Neural-network predictions for materials that may not exist:

At the ML-r2SCAN + spin-orbit coupling level, C12H18N4 (space group P21/c) shows a coefficient α of the linear-in-k spin splitting in the conduction band of 0.0000 eV Å. According to ML-r2SCAN + spin-orbit coupling, Ca(NH2)I (space group Pmma) has a coefficient α of the linear-in-k spin splitting in the conduction band of 0.0000 eV Å. At the ML-r2SCAN + spin-orbit coupling level, Cs2GeBr5F (space group I4mm) shows a coefficient α of the linear-in-k spin splitting in the conduction band of 0.0764 eV Å. At the ML-r2SCAN + spin-orbit coupling level, LiCd2AlTe4 (space group I-4) shows a coefficient α of the linear-in-k spin splitting in the conduction band of 0.0914 eV Å. According to ML-r2SCAN + spin-orbit coupling, Ba3Zr2S7 (space group C2) has a coefficient α of the linear-in-k spin splitting in the conduction band of 0.0775 eV Å. According to ML-r2SCAN + spin-orbit coupling, InAl2Sb3 (space group P63mc) has a coefficient α of the linear-in-k spin splitting in the conduction band of 0.1996 eV Å. According to ML-r2SCAN + spin-orbit coupling, K3Rb3V2Se2O6 (space group R3c) has a coefficient α of the linear-in-k spin splitting in the conduction band of 0.0674 eV Å. At the ML-r2SCAN + spin-orbit coupling level, RbAgHfSeS2 (space group P21/m) shows a coefficient α of the linear-in-k spin splitting in the conduction band of 0.0000 eV Å. According to ML-r2SCAN + spin-orbit coupling, PbPtCl6 (space group R-3m) has a coefficient α of the linear-in-k spin splitting in the conduction band of 0.0000 eV Å. At the ML-r2SCAN + spin-orbit coupling level, Cs4SnF6 (space group R-3c) shows a coefficient α of the linear-in-k spin splitting in the conduction band of 0.0000 eV Å. At the ML-r2SCAN + spin-orbit coupling level, LiCl2 (space group P-1) shows a coefficient α of the linear-in-k spin splitting in the conduction band of 0.0000 eV Å. According to ML-r2SCAN + spin-orbit coupling, Hf2TiSiO8 (space group I-4) has a coefficient α of the linear-in-k spin splitting in the conduction band of 0.0698 eV Å. At the ML-r2SCAN + spin-orbit coupling level, K2WTe4O12 (space group C2/c) shows a coefficient α of the linear-in-k spin splitting in the conduction band of 0.0000 eV Å. According to ML-r2SCAN + spin-orbit coupling, LiGaSeS (space group I212121) has a coefficient α of the linear-in-k spin splitting in the conduction band of 0.0757 eV Å. According to ML-r2SCAN + spin-orbit coupling, Mg2Sn (space group Fm-3m) has a coefficient α of the linear-in-k spin splitting in the conduction band of 0.0000 eV Å. According to ML-r2SCAN + spin-orbit coupling, Mg(ClO3)2·2H2O (space group P21/c) has a coefficient α of the linear-in-k spin splitting in the conduction band of 0.0000 eV Å. At the ML-r2SCAN + spin-orbit coupling level, CsYSe2 (space group R-3m) shows a coefficient α of the linear-in-k spin splitting in the conduction band of 0.0000 eV Å. According to ML-r2SCAN + spin-orbit coupling, Na4Ta3InSe4S12 (space group P21/c) has a coefficient α of the linear-in-k spin splitting in the conduction band of 0.0000 eV Å. At the ML-r2SCAN + spin-orbit coupling level, CdClF (space group P4/nmm) shows a coefficient α of the linear-in-k spin splitting in the conduction band of 0.0000 eV Å. According to ML-r2SCAN + spin-orbit coupling, Be2SnO4 (space group Imma) has a coefficient α of the linear-in-k spin splitting in the conduction band of 0.0000 eV Å. At the ML-r2SCAN + spin-orbit coupling level, Na2YScO4 (space group P2/m) shows a coefficient α of the linear-in-k spin splitting in the conduction band of 0.0000 eV Å. At the ML-r2SCAN + spin-orbit coupling level, Na6BeHg2Ge3S12 (space group I-42m) shows a coefficient α of the linear-in-k spin splitting in the conduction band of 0.0717 eV Å. According to ML-r2SCAN + spin-orbit coupling, KTl3(SeS3)2 (space group I-4) has a coefficient α of the linear-in-k spin splitting in the conduction band of 0.3777 eV Å. According to ML-r2SCAN + spin-orbit coupling, Ba2ScGaSe5 (space group Cmc21) has a coefficient α of the linear-in-k spin splitting in the conduction band of 0.1458 eV Å. At the ML-r2SCAN + spin-orbit coupling level, elpasolite-type (NH4)2NaGaF6 shows a coefficient α of the linear-in-k spin splitting in the conduction band of 0.0000 eV Å. According to ML-r2SCAN + spin-orbit coupling, SnBr2 (space group P21/m) has a coefficient α of the linear-in-k spin splitting in the conduction band of 0.0000 eV Å. At the ML-r2SCAN + spin-orbit coupling level, RbK2CrF6 (space group Fm-3m) shows a coefficient α of the linear-in-k spin splitting in the conduction band of 0.0000 eV Å. According to ML-r2SCAN + spin-orbit coupling, Na2Pd(OLi)6 (space group P-3) has a coefficient α of the linear-in-k spin splitting in the conduction band of 0.0000 eV Å. According to ML-r2SCAN + spin-orbit coupling, Mg2Ge2As3P (space group C2) has a coefficient α of the linear-in-k spin splitting in the conduction band of 0.1309 eV Å. According to ML-r2SCAN + spin-orbit coupling, KLiSn2F6 (space group R3) has a coefficient α of the linear-in-k spin splitting in the conduction band of 0.1769 eV Å. At the ML-r2SCAN + spin-orbit coupling level, Sr9Y2TaH15C11O13 (space group R3) shows a coefficient α of the linear-in-k spin splitting in the conduction band of 0.0754 eV Å. According to ML-r2SCAN + spin-orbit coupling, SrBi2PtO6 (space group R3) has a coefficient α of the linear-in-k spin splitting in the conduction band of 0.8065 eV Å.